Surrogate-model predictions

{"formula": "hexagonal Ru(0001)/tetragonal CdAs2(100) interface", "xc": "surrogate r2SCAN+rVV10", "remark": "this method failed a lab check: work of separation", "work of separation (WoS) [J/m^2]": 2.21}
{"formula": "Fm-3m Ac(111) on I41/amd LuPO4(100)", "xc": "surrogate r2SCAN+rVV10", "remark": "this method failed a lab check: work of separation", "work of separation (WoS) [J/m^2]": 0.96}
{"formula": "lithium niobate-structured LiTaO3(11−20) covered by Cu(111)", "xc": "surrogate r2SCAN+rVV10", "remark": "this method failed a lab check: a work of adhesion's change between two substrates", "interfacial cleavage energy [J/m^2]": 0.88}
{"formula": "cubic BP(111)B/rhombohedral MgPSe3(0001) interface", "xc": "surrogate r2SCAN+rVV10", "work of separation (WoS) [J/m^2]": 0.72}
{"formula": "orthorhombic Sr2In2O5(100)/tetragonal AgGaSe2(101) interface", "xc": "surrogate r2SCAN+rVV10", "work of separation (WoS) [J/m^2]": 1.75}
{"formula": "hexagonal AlB2(0001)/cubic CoAl(111) interface", "xc": "surrogate r2SCAN+rVV10", "work of separation (WoS) [J/m^2]": 4.56}
{"formula": "N-terminated δ-MoN-structured MoN(11−20) covered by Bi(0001)", "xc": "surrogate r2SCAN+rVV10", "remark": "this method has passed no lab check, and failed one on pairs that react", "interfacial cleavage energy [J/m^2]": 0.52}
{"formula": "fluorite CaF2(110)/orthorhombic perovskite NaMgF3(001) interface", "xc": "surrogate r2SCAN+rVV10", "work of separation (WoS) [J/m^2]": 0.75}
{"formula": "hexagonal Ti5Si3(0001)/β-W(111) interface", "xc": "surrogate r2SCAN+rVV10", "work of separation (WoS) [J/m^2]": 5.72}
{"formula": "orthorhombic YGe3(010)/monoclinic Bi2In4S9(100) interface", "xc": "surrogate r2SCAN+rVV10", "remark": "this method failed a lab check: work of separation", "work of separation (WoS) [J/m^2]": 1.44}
{"formula": "hcp Er(10-10)/wolframite NiWO4(120) interface", "xc": "surrogate r2SCAN+rVV10", "remark": "this method failed a lab check: work of separation", "work of separation (WoS) [J/m^2]": 3.94}
{"formula": "tetragonal ZrAl3(001)/trirutile MgSb2O6(001) interface", "xc": "surrogate r2SCAN+rVV10", "remark": "this method failed a lab check: work of separation", "work of separation (WoS) [J/m^2]": 4.45}
{"formula": "monoclinic XeF3(11-1)/cubic BaSnO3(100) interface", "xc": "surrogate r2SCAN+rVV10", "work of separation (WoS) [J/m^2]": 0.72}
{"formula": "fcc Co(100)/ZrSi2-type HfGe2(001) interface", "xc": "surrogate r2SCAN+rVV10", "work of separation (WoS) [J/m^2]": 3.73}
{"formula": "cubic Mo3Ge(111)/tetragonal TaP(101) interface", "xc": "surrogate r2SCAN+rVV10", "work of separation (WoS) [J/m^2]": 4.01}
{"formula": "hexagonal Zr(10-10)/cubic HfC(100) interface", "xc": "surrogate r2SCAN+rVV10", "work of separation (WoS) [J/m^2]": 3.29}
{"formula": "fcc Pt(110)/β-Ag2MoO4(110) interface", "xc": "surrogate r2SCAN+rVV10", "remark": "this method failed a lab check: work of separation", "work of separation (WoS) [J/m^2]": 1.86}
{"formula": "CsCl-type SmRh(100)/cubic ZrO2(110) interface", "xc": "surrogate r2SCAN+rVV10", "remark": "this method failed a lab check: work of separation", "work of separation (WoS) [J/m^2]": 2.41}
{"formula": "P6/mmm TiB2(10-12) on P63/mmc Li3P(10-10)", "xc": "surrogate r2SCAN+rVV10", "remark": "this method failed a lab check: work of separation", "work of separation (WoS) [J/m^2]": 1.76}
{"formula": "tetragonal TaAs(001)/rhombohedral LaCuO2(11-20) interface", "xc": "surrogate r2SCAN+rVV10", "remark": "this method failed a lab check: work of separation", "work of separation (WoS) [J/m^2]": 1.65}
{"formula": "tetragonal SrNb4O6(001)/rock-salt HoAs(100) interface", "xc": "surrogate r2SCAN+rVV10", "work of separation (WoS) [J/m^2]": 1.64}
{"formula": "C2/m CuAl(001) on Pm-3m TmIn3(100)", "xc": "surrogate r2SCAN+rVV10", "work of separation (WoS) [J/m^2]": 2.42}
{"formula": "hexagonal HfB2(11-20)/fcc Ag(100) interface", "xc": "surrogate r2SCAN+rVV10", "work of separation (WoS) [J/m^2]": 2.8}
{"formula": "cubic Mo3Si(100)/L12 Ni3Si(100) interface", "xc": "surrogate r2SCAN+rVV10", "work of separation (WoS) [J/m^2]": 5.39}